A fitted model's guesses for materials that may not exist (not simulated directly)

ML-r2SCAN+U run on Sr2CoTaO6 (space group P21/c, monoclinic), 300 K finished: ω at 90% κ_ph accumulation = 341 cm-1
ML-r2SCAN with spin–orbit coupling run on Si(SeO3)2 (space group Pa-3, cubic) finished: linear spin-splitting coefficient of the conduction band = 0.000 eV Å